Neural-network predictions for real and hypothetical materials (not calculations):

ML-r²SCAN+rVV10 with HSE06 band edges run on Ba5Ga2Fe3Bi5F5 [R3], Bi on F's site, in the growth that favours it most (remark: further charges may be stable) finished: defect formation enthalpy with the Fermi energy at midgap = 2.65 eV
ML-r²SCAN with HSE06 band edges run on Rb5Na3Se4O16 [P1], Na vacancy, in the growth that favours it most (remark: further charges may be stable) finished: defect formation enthalpy with the Fermi energy at midgap = 0.38 eV
ML-r²SCAN+rVV10 with HSE06 band edges run on LiIn2PS2 [I-4m2], Eu on Li's site, in the growth that favours it most (remark: further charges may be stable) finished: defect formation enthalpy with the Fermi energy at midgap = 0.54 eV
an ML model of the study of a defect (r²SCAN, against HSE06's band edges) run on monoclinic N6Ta3Y [P2_1/m], S interstitial (S(i)) (remark: further charges may be stable) finished: defect formation energy (DFE) with EF at the center of the band gap, under defect-favoring growth conditions = 5.01 eV
an ML model of the study of a defect (r²SCAN, against HSE06's band edges) run on InGa7As8 [F-43m], interstitial Na (remark: further charges may be stable) finished: defect formation energy (DFE) with EF at the center of the band gap, under defect-favoring growth conditions = 1.11 eV
ML-r²SCAN+rVV10 with HSE06 band edges run on rhombohedral ordered Cd0.8Zn0.2Te [R3m], N dopant on a Te site (N(Te)), at the allowed chemical potentials that minimize its formation energy (remark: further charges may be stable) finished: defect formation enthalpy with the Fermi energy at midgap = 2.44 eV
ML-r²SCAN with HSE06 band edges run on monoclinic Na2O6TiU [P2_1/c], Na-site vacancy (V(Na)), at the allowed chemical potentials that minimize its formation energy (remark: further charges may be stable) finished: defect formation enthalpy with the Fermi energy at midgap = 0.94 eV
ML-r²SCAN+rVV10 with HSE06 band edges run on orthorhombic Pd3Rb2Se4 [Fddd], H interstitial (H(i)), at the allowed chemical potentials that minimize its formation energy (remark: further charges may be stable) finished: defect formation enthalpy with the Fermi energy at midgap = 1.71 eV
ML-r²SCAN with HSE06 band edges run on hexagonal O7P2Si [P6_3/m], Al dopant on a Si site (Al(Si)), at the allowed chemical potentials that minimize its formation energy (remark: further charges may be stable) finished: defect formation enthalpy with the Fermi energy at midgap = -0.66 eV
ML-r²SCAN+rVV10 with HSE06 band edges run on orthorhombic Bi2GeO5 [Aem2], Sb dopant on a Bi site (Sb(Bi)), at the allowed chemical potentials that minimize its formation energy (remark: further charges may be stable) finished: defect formation enthalpy with the Fermi energy at midgap = 0.49 eV
ML-r²SCAN+rVV10 with HSE06 band edges run on tetragonal AgBCd2Se4 [I-42m], B-on-Cd antisite (B(Cd)), at the allowed chemical potentials that minimize its formation energy (remark: further charges may be stable) finished: defect formation enthalpy with the Fermi energy at midgap = 1.41 eV
ML-r²SCAN with HSE06 band edges run on orthorhombic CaNb6O16 [Amm2], Cl dopant on an O site (Cl(O)), at the allowed chemical potentials that minimize its formation energy (remark: further charges may be stable) finished: defect formation enthalpy with the Fermi energy at midgap = 0.33 eV